Estimated by a model fitted to DFT

Crystal	Method	Remark	Work of separation [J/m2]
CuAl2(110) [I4/mcm]/HfS2(0001) [P-3m1] stack	surrogate r²SCAN+rVV10	this method failed a lab check: work of separation	0.61
ZrPtGe(100) [Pnma]/W(111) [Im-3m] stack	surrogate r²SCAN+rVV10	-	4.17
Pd2Si(0001) [P-62m]/WSe2(0001) [P6_3/mmc] stack	surrogate r²SCAN+rVV10	this method failed a lab check: work of separation	0.91
La2O2Te(101) [I4/mmm]/NaHoS2(0001) [R-3m] stack	surrogate r²SCAN+rVV10	-	1.27
Nb3Ge(100) [Pm-3n]/Ag(110) [Fm-3m] stack	surrogate r²SCAN+rVV10	-	2.78
Ti2AlN(0001) [P6_3/mmc]/TaIr3(111) [Pm-3m] stack	surrogate r²SCAN+rVV10	-	5.77
Co2MnSi(110) [Fm-3m]/ZnSe(100) [F-43m] stack	surrogate r²SCAN+rVV10	this method failed a lab check: work of separation	1.54
PdHg(111) [P4/mmm]/ZrGe(001) [Pnma] stack	surrogate r²SCAN+rVV10	-	2.49
AuZn(100) [Pm-3m]/LaNi2(100) [Fd-3m] stack	surrogate r²SCAN+rVV10	-	3.05
V3Ge(110) [Pm-3n]/NiSi2(111) [Fm-3m] stack	surrogate r²SCAN+rVV10	-	4.48
Pd2B(110) [Pnnm]/MgTe2(100) [Pa-3] stack	surrogate r²SCAN+rVV10	this method failed a lab check: work of separation	1.18
Sc2C(0001) [P-3m1]/Nb21S8(100) [I4/m] stack	surrogate r²SCAN+rVV10	-	2.79
Nd(0001) [P6_3/mmc]/TbTe(100) [Fm-3m] stack	surrogate r²SCAN+rVV10	-	1.45
Zr2Ni(101) [I4/mcm]/Ni(110) [Fm-3m] stack	surrogate r²SCAN+rVV10	-	4.56
Ta2GaC(0001) [P6_3/mmc]/ZnSe(111)A [F-43m] stack	surrogate r²SCAN+rVV10	this method failed a lab check: work of separation	2.17
Co2Si(001) [Pnma]/SrMg2N2(0001) [P-3m1] stack	surrogate r²SCAN+rVV10	this method failed a lab check: work of separation	1.6